According to ML-r2SCAN, a (11-22)-oriented surface of BiAl2Rh3 in P-62m, #189 has a surface energy of 1.28 J/m^2.